Approximate values from a learned model for materials that may not exist

Rb2Mg3I8 (C2/m, monoclinic) / ML-r2SCAN+rVV10 / effective hole mass for density of states calculations 4.8 m_0